Crystal; Space group; Method; Result
Ta3Sb; Pm-3n; ML-r2SCAN; frequency of the highest phonon mode 219 cm⁻¹
TiGeO₄; C2; ML-r2SCAN+rVV10 and r2SCAN; thin-film piezo coefficient e31f (max.) 0.337 C/m²
cubic InP(110)/cubic AlAs(110) interface; -; ML-r2SCAN+rVV10; shortest nearest-neighbour distance across the interface 2.35 Å
Ba₃Bi₂O₈; R3̄m; ML-r2SCAN shifted to the HSE06 gap; refractive index n in the crystallographic c direction at λ = 589 nm 2.09
La₆CoNiAg₂; R3̄; ML-r2SCAN; imaginary part of the interband dielectric function at 5 eV 4.77
ScAsTe; Pnma; ML-r2SCAN+rVV10; vibrational Helmholtz energy A_vib at 100 K 24.0 meV/atom
cubic CoS₂(100)/monoclinic ScNbO₄(110) interface, lattice match 2; -; ML-r2SCAN+rVV10; shortest nearest-neighbour distance across the interface 2.21 Å
calcium silicon nitride (CaSiN₂); P6̄m2; ML-r2SCAN; maximum piezoelectric coupling k² for the thickness mode 5.61 %